Machine-learning estimates, not calculations

{"formula": "film of Au (100) (Fm-3m) on AgInTe2 (001) (I-42d)", "xc": "ML-predicted r²SCAN+rVV10", "remark": "this method failed a lab check: work of separation", "work of separation W_sep [J/m²]": 1.54}
{"formula": "Fm-3m Co2FeAl(110) on Pm-3n V3Ge(110)", "xc": "ML-predicted r²SCAN+rVV10", "work of separation W_sep [J/m²]": 4.82}
{"formula": "film of Hf3AlN (010) (Cmcm) on Ta3B2 (110) (P4/mbm)", "xc": "ML-predicted r²SCAN+rVV10", "work of separation W_sep [J/m²]": 5.76}
{"formula": "P63/mcm Y5Si3(0001) on R-3m PdCoO2(0001)", "xc": "ML-predicted r²SCAN+rVV10", "work of separation W_sep [J/m²]": 4.96}
{"formula": "film of Hf2S (10-12) (P6_3/mmc) on Na4OI2 (001) (I4/mmm)", "xc": "ML-predicted r²SCAN+rVV10", "remark": "this method failed a lab check: work of separation", "work of separation W_sep [J/m²]": 0.52}
{"formula": "I41/amd TiO2(101) on R-3c LaAlO3(10-14)", "xc": "ML-predicted r²SCAN+rVV10", "work of separation W_sep [J/m²]": 1.54}
{"formula": "film of SiC2N4 (100) (Pn-3m) on HfGeO4 (001) (I4_1/a)", "xc": "ML-predicted r²SCAN+rVV10", "work of separation W_sep [J/m²]": 1.19}
{"formula": "film of Rh (110) (Fm-3m) on Si3Ge (110) (P-4m2) [diamond structure (100)]", "xc": "ML-predicted r²SCAN+rVV10", "remark": "this method failed a lab check: work of separation", "work of separation W_sep [J/m²]": 5.07}
{"formula": "film of MoSi2 (110) (I4/mmm) on MgI2 (0001) (P-3m1)", "xc": "ML-predicted r²SCAN+rVV10", "remark": "this method failed a lab check: work of separation", "work of separation W_sep [J/m²]": 0.39}
{"formula": "Fm-3m NdSe(100) on R-3c Ti2O3(01-12)", "xc": "ML-predicted r²SCAN+rVV10", "work of separation W_sep [J/m²]": 1.31}
{"formula": "Rh (001)/TiAl-terminated Ti3AlN (001) (antiperovskite type) stack", "xc": "ML-predicted r²SCAN+rVV10", "remark": "this method has passed no lab check, and failed one on pairs that react", "work of separation W_sep [J/m²]": 5.13}
{"formula": "Fm-3m ScSb(100) on P6/mmm ThNi2(10-11)", "xc": "ML-predicted r²SCAN+rVV10", "work of separation W_sep [J/m²]": 1.8}
{"formula": "film of CdS (10-10) (P6_3mc) on CaCd2Sb2 (0001) (P-3m1)", "xc": "ML-predicted r²SCAN+rVV10", "work of separation W_sep [J/m²]": 0.64}
{"formula": "C2/m Sc2Si2O7(010) on Cmc21 Ag2GeS3(100)", "xc": "ML-predicted r²SCAN+rVV10", "work of separation W_sep [J/m²]": 0.53}
{"formula": "film of CdSiAs2 (110) (I-42d) on Li2Te (111) (Fm-3m)", "xc": "ML-predicted r²SCAN+rVV10", "work of separation W_sep [J/m²]": 0.31}
{"formula": "film of Hf2Te (100) (C2/m) on SiO2 (100) (I-42d)", "xc": "ML-predicted r²SCAN+rVV10", "remark": "this method failed a lab check: work of separation", "work of separation W_sep [J/m²]": 2.12}